Estimates for ideal, clean interfaces

[ML-estimated r2SCAN+rVV10] film of C15 HfMo2(100) on cubic C(100) (remark: this method failed a lab check: work of separation): ideal work of separation = 6.6 J m-2
[ML-estimated r2SCAN+rVV10] film of kagome CoSn(0001) on cubic ScAl3(111): ideal work of separation = 3.2 J m-2
[ML-estimated r2SCAN+rVV10] film of anti-ThCr2Si2-type Gd2BiO2(103) on β′-TaRu(101): ideal work of separation = 2.7 J m-2
[ML-estimated r2SCAN+rVV10] P4/nmm TmOI(001) on F-43m NbRuSb(100): ideal work of separation = 0.7 J m-2